A dilute Fe dopant in omega-hafnium was studied in ML-r²SCAN, where its solution energy relative to the elemental solute equals 1.06 eV.
A dilute Ti dopant in Y (yttrium) [No. 229] was studied in ML-r²SCAN, where its solution energy relative to the elemental solute equals 0.76 eV.
A dilute Ca dopant in Zr (zirconium) [No. 194] was studied in ML-r²SCAN, where its solution energy relative to the elemental solute equals 1.10 eV.
A dilute Ru solute in Mg [I41/amd] was studied in ML-r²SCAN, where its solution energy relative to the elemental solute equals 0.09 eV.
A dilute Fe solute in Ni [Fm-3m] was studied in ML-r²SCAN, where its solution energy relative to the elemental solute equals -0.20 eV.
Within ML-r²SCAN, a dilute Ni dopant in Ge (germanium) [No. 225] is found to have a solution energy relative to the elemental solute of 0.29 eV.
A dilute Cu dopant in Ti (titanium) [No. 166] was studied in ML-r²SCAN+rVV10, where its solution energy relative to the elemental solute equals 0.43 eV.
Within ML-r²SCAN, a dilute Y solute in Rh [Fm-3m] is found to have a solution energy relative to the elemental solute of -1.12 eV.
Within ML-r²SCAN, a dilute Mn dopant in fcc indium is found to have a solution energy relative to the elemental solute of 0.36 eV.
A dilute Ag dopant in face-centered cubic aluminum was studied in ML-r²SCAN, where its solution energy relative to the elemental solute equals 0.21 eV.
Within ML-r²SCAN+rVV10, a dilute Pd dopant in C (carbon) [No. 194] is found to have a solution energy relative to the elemental solute of 6.15 eV.
Within ML-r²SCAN, a dilute Cu dopant in Ga (gallium) [No. 141] is found to have a solution energy relative to the elemental solute of 0.22 eV.